Rough figures, taken from calculations and perturbed at random

approximate HSE06 hybrid DFT gives Co_i diffusion in MoS2 (P6_3/mmc) (bulk 2H, singly positive, unpaired electrons: 2) a migration energy barrier E_m parallel to the (0 0 1) plane of 0.34 eV.
approximate r2SCAN meta-GGA gives N migration by the vacancy mechanism in LiTaO3 (R3c) (rhombohedral, on O's site, paired with a vacancy of O, charge +1) a migration energy barrier E_m parallel to the (0 0 1) plane of 2.1 eV.